ML-r²SCAN+rVV10 predicts that Pnnm RuAs2(010) on R3m BaTiO3(11-20) (remark: this method failed a lab check) has a work of separation of 0.80 J m⁻².
ML-r²SCAN+rVV10 gives Pm-3m TiTc(100) on Fm-3m ZrC(100) (remark: this method failed a lab check) a work of separation of 4.66 J m⁻².